ML estimates for real and hypothetical materials (not first-principles results).

Calculations on Ba(110) on a NaCl(001) substrate with ML-r2SCAN+rVV10 with HSE06 band edges yield an electron barrier height of 0.87 eV. Calculations on Bi(0001) on a SrHfO$_3$(001) substrate with ML-r2SCAN+rVV10 with HSE06 band edges yield an electron barrier height of 2.53 eV. With ML-r2SCAN+rVV10 with HSE06 band edges, we obtain for Pd(111) on a CuAlO$_2$(01−12) substrate an electron barrier height of 2.07 eV. Calculations on AgMg(110) on ZnO(10−10) (wurtzite structure) with ML-r2SCAN+rVV10 with HSE06 band edges yield an electron barrier height of -0.09 eV.